* hexagonal Yb3Si5(10-10)/rhombohedral AlF3(01-12): ML-r2SCAN+rVV10 (remark: this method failed a lab check) work of separation 0.9 J/m^2
* hexagonal BN(0001)/cubic YB6(111): ML-r2SCAN+rVV10 (remark: this method failed a lab check) work of separation 0.4 J/m^2
* cubic PbS(100)/cubic CdTe(110): ML-r2SCAN+rVV10 (remark: this method failed a lab check) work of separation 0.3 J/m^2
* cubic ScSe(100)/tetragonal YB4(100): ML-r2SCAN+rVV10 (remark: this method failed a lab check) work of separation 1.7 J/m^2
* SiO2(101) (I-42d)/cubic HfRu(100): ML-r2SCAN+rVV10 (remark: this method failed a lab check) work of separation 3.0 J/m^2
* cubic PbSe(110)/orthorhombic TlF(100): ML-r2SCAN+rVV10 (remark: this method failed a lab check) work of separation 0.3 J/m^2
* monoclinic As2Te3(100)/rock-salt NdSb(100): ML-r2SCAN+rVV10 (remark: this method failed a lab check) work of separation 0.4 J/m^2
* hexagonal Ta2AlC(0001)/hexagonal AuSn(0001): ML-r2SCAN+rVV10 (remark: this method failed a lab check) work of separation 3.4 J/m^2
* rock-salt NdS(100)/cubic TiC(100), coincidence cell 2: ML-r2SCAN+rVV10 (remark: this method failed a lab check) work of separation 1.4 J/m^2
* P63/mmc MoS2(0001) on Fm-3m CdF2(111): ML-r2SCAN+rVV10 (remark: this method failed a lab check) work of separation 0.4 J/m^2
* trigonal HfTe2(0001)/hexagonal SrP(10-10): ML-r2SCAN+rVV10 (remark: this method failed a lab check) work of separation 0.7 J/m^2
* tetragonal MgF2(100)/orthorhombic LaYO3(001): ML-r2SCAN+rVV10 (remark: this method failed a lab check) work of separation 1.8 J/m^2
* P63/mmc Ru(0001) on P21/m NbSe3(10-1): ML-r2SCAN+rVV10 (remark: this method failed a lab check) work of separation 1.8 J/m^2
* rhombohedral CaSnF6(01-12)/cubic ScNiBi(110): ML-r2SCAN+rVV10 (remark: this method failed a lab check) work of separation 1.3 J/m^2
* L12 CuAu3(100)/trigonal BaMg2P2(0001): ML-r2SCAN+rVV10 (remark: this method failed a lab check) work of separation 1.7 J/m^2
* Chevrel-phase Mo3Te4(10-11)/tetragonal ZrO2(001): ML-r2SCAN+rVV10 (remark: this method failed a lab check) work of separation 0.5 J/m^2